Calculated results with some random noise added

With approximate HSE06, we obtain for a carbon atom occupying an aluminum site next to a chlorine atom occupying an oxygen site in sapphire (Al2O3) (remark: a lower state of C_Al–Cl_O(+3) may be missing; C_Al–Cl_O can rearrange into a lower defect) a binding energy of the complex formed via C_Al(+2) + Cl_O(+1) → C_Al–Cl_O(+3) of 0.99 eV.